Estimated by a model fitted to DFT

| Formula | Space group | Case | Method | Result |
|---|---|---|---|---|
| HfO2 | No. 29 | pair made of a vanadium interstitial defect and a vacant O site | surrogate HSE06 hybrid DFT | binding energy (positive if they attract) (v_O(+1) + vanadium_i(+1) → v_O–vanadium_i(+2)) 0.75 eV |
| SiC | - | Lu_C-V_C pair in the -1 charge state, 4H | ML-HSE06 | hopping barrier for long-range diffusion 5.05 eV |
| θ-Al2O3 | - | Sb substituting Al and migrating via a Al vacancy [-1] | estimated r2SCAN | kinetic barrier to long-range diffusion 3.07 eV |
| monoclinic ZrO2 | P21/c | Si substituting for O with Ba occupying one Zr site as its nearest neighbour | ML-estimated HSE06 | neutral complex dissociation energy 4.71 eV |